compound, symmetry, case, theory, remark, result
Al₂BeN₄Si, I-4, point defect Hᵢ, "an ML model of the study of a defect (r2SCAN, against HSE06's band edges, with one trapped carrier's self-interaction removed)", further charges may be stable, "formation energy of the defect with the Fermi level at mid-gap, under growth conditions that favour it 1.71 eV"
CuGaTe2, P-4m2, "Te vacancy, in the growth that favours it most", ML-r2SCAN with HSE06 band edges, further charges may be stable, defect formation enthalpy with the Fermi energy at midgap 2.28 eV
ordered Cd₀.₅Zn₀.₅Te, R3m, "point defect Na_Cd, under the most favorable growth conditions for the defect", ML-r2SCAN+rVV10 with HSE06 band edges, further charges may be stable, defect formation enthalpy with the Fermi energy at midgap 0.41 eV
Cu₂GeHgSe₂Te₂, C2, "point defect Vac_Hg, under the most favorable growth conditions for the defect", ML-r2SCAN with HSE06 band edges, further charges may be stable, defect formation enthalpy with the Fermi energy at midgap 0.87 eV
BaHgLa₂S₅, I4/mcm, "point defect Vac_La, under the most favorable growth conditions for the defect", ML-r2SCAN with HSE06 band edges, further charges may be stable, defect formation enthalpy with the Fermi energy at midgap 1.26 eV
AlInO₄Zn, R3m, "point defect Bi_Zn, under the most favorable growth conditions for the defect", ML-r2SCAN with HSE06 band edges, further charges may be stable, defect formation enthalpy with the Fermi energy at midgap 0.53 eV
BiO₃Y, Pnma, "point defect N_O, under the most favorable growth conditions for the defect", ML-r2SCAN with HSE06 band edges, further charges may be stable, defect formation enthalpy with the Fermi energy at midgap 2.72 eV
FNa₅Nd₄O₁₆Si₄, I-4, "point defect Al_Si, under the most favorable growth conditions for the defect", ML-r2SCAN with HSE06 band edges, further charges may be stable, defect formation enthalpy with the Fermi energy at midgap 0.12 eV